Estimates for ideal, clean interfaces

Within ML-r2SCAN+rVV10, the LaNbO₄(110)/Ge(111) interface is found to have a work per unit area to separate the interface into two free surfaces of 0.8 J m⁻². Cmcm CaAg(010) on Pmc21 AlGaN2(100) [wurtzite (11-20)] was studied in ML-r2SCAN+rVV10 (remark: this method failed a lab check: work of separation), where its work per unit area to separate the interface into two free surfaces equals 1.5 J m⁻². Within ML-r2SCAN+rVV10, P-6m2 MoP(0001) on P63/mcm Hf5Al3N(10-10) is found to have a work per unit area to separate the interface into two free surfaces of 4.5 J m⁻². the hexagonal ZnS(101̄0)/Ag₂ZnSnS₄(110) interface was studied in ML-r2SCAN+rVV10, where its work per unit area to separate the interface into two free surfaces equals 0.5 J m⁻². Within ML-r2SCAN+rVV10, the V₂AlC(0001)/Li₃As(0001) interface (remark: this method failed a lab check: work of separation) is found to have a work per unit area to separate the interface into two free surfaces of 1.8 J m⁻². Within ML-r2SCAN+rVV10, Pnma BiCuS2(001) on R-3m RbLuS2(10-14) is found to have a work per unit area to separate the interface into two free surfaces of 0.5 J m⁻². Within ML-r2SCAN+rVV10, α-cristobalite-type SiO₂(101) covered by Hf(0001) (remark: this method failed a lab check: a work of adhesion's change between two substrates) is found to have a reversible work per unit area to separate the interface into two free surfaces of 1.3 J m⁻². the LaCuOS(102)/SmSI(0001) interface was studied in ML-r2SCAN+rVV10, where its work per unit area to separate the interface into two free surfaces equals 0.4 J m⁻².